ML estimates for possibly hypothetical materials:

At the ML-r2SCAN+rVV10 level, P63/mmc Cr2AlC(0001) on P-3m1 La2O3(0001) (remark: this method failed a lab check) shows an ideal work of separation (W_sep) of 1.88 J/m2. According to ML-r2SCAN+rVV10, Pd2Ge(10-10) covered by TaN(11-20) (P-62m), coincidence cell 2 (remark: this method failed a lab check) has an ideal work of separation (W_sep) of 2.00 J/m2. According to ML-r2SCAN+rVV10, I4/mmm NbPd3(001) on Cmcm ZrSi(010) (remark: this method failed a lab check) has an ideal work of separation (W_sep) of 4.00 J/m2. At the ML-r2SCAN+rVV10 level, KF(100) covered by Sc2Si2O7(010) (remark: this method failed a lab check) shows an ideal work of separation (W_sep) of 1.13 J/m2. At the ML-r2SCAN+rVV10 level, SnO2(110) covered by Li(110) (remark: this method failed a lab check) shows an ideal work of separation (W_sep) of 3.02 J/m2. According to ML-r2SCAN+rVV10, ThP(100) covered by Cd2GeAs4(001) (remark: this method failed a lab check) has an ideal work of separation (W_sep) of 1.11 J/m2. According to ML-r2SCAN+rVV10, Pr2O2Se(0001) covered by Ti2O3(01-12) (remark: this method failed a lab check) has an ideal work of separation (W_sep) of 1.68 J/m2. At the ML-r2SCAN+rVV10 level, ThCl4(100) covered by IrO2(101) (remark: this method failed a lab check) shows an ideal work of separation (W_sep) of 0.96 J/m2. At the ML-r2SCAN+rVV10 level, P63/mmc CuAlO2(10-10) on P21/m HfSe3(001) (remark: this method failed a lab check) shows an ideal work of separation (W_sep) of 0.37 J/m2. At the ML-r2SCAN+rVV10 level, I41/amd CaCrO4(100) on R-3m Ba3P2O8(0001) (remark: this method failed a lab check) shows an ideal work of separation (W_sep) of 0.38 J/m2. At the ML-r2SCAN+rVV10 level, HfSiO4(101) covered by ScN(100) (remark: this method failed a lab check) shows an ideal work of separation (W_sep) of 1.46 J/m2. At the ML-r2SCAN+rVV10 level, P-4m2 InGaAs2(100) [zincblende (110)] on Cmcm HfGe2(010) (remark: this method failed a lab check) shows an ideal work of separation (W_sep) of 1.75 J/m2.